# Estimates from a network trained on simulations for possibly hypothetical materials

Crystal & Symmetry & System & Method & Remark & Result \\
\hline
amorphous Ge–Si–As–Sb–Te (20 at.% Ge, 9 at.% Si, 31 at.% As, 10 at.% Sb and 30 at.% Te) & - & - & ML-r²SCAN+D3 & a learned potential made the glass & formation energy per atom 0.07 eV/atom \\
In$_{12}$O$_{24}$Sc$_{3}$Y & Ibam, No. 72 & temperature: 300 & ML-r²SCAN & - & average lattice thermal conductivity κ$_{L}$ at 300 K without isotope scattering (Boltzmann transport equation, r2SCAN) 7.0 W/mK \\
AgBeBiSe$_{3}$ & Pnma, No. 62 & - & ML-r²SCAN & - & valence-band hole effective mass 0.73 m_e \\
C$_{2}$Hf$_{4}$MoN$_{2}$Ta & Pmma, No. 51 & - & ML-r²SCAN & - & incompressibility 261 GPa \\
zinc sulfide (110) (F$\bar{4}$3m)/dicalcium germanide (110) (Fm$\bar{3}$m) & - & - & ML-r²SCAN+rVV10 & this method failed a lab check & work of interfacial separation 1.10 J/m² \\
Al2RePd7Ru & P-1 & - & ML-GGA-PBEsol & - & resistivity ρ at 300 K 37.0 μΩ cm \\
amorphous Hf-La-Al-O-N (cation ratio Hf:La:Al = 61:21:18, N/(N+O) = 0.32) & - & - & ML-r²SCAN & a learned potential made the glass & static relative permittivity 21.2 \\
InMgS$_{4}$Y & P2$_{1}$/m, No. 11 & - & ML-r²SCAN & - & electron band mass 0.63 m_e \\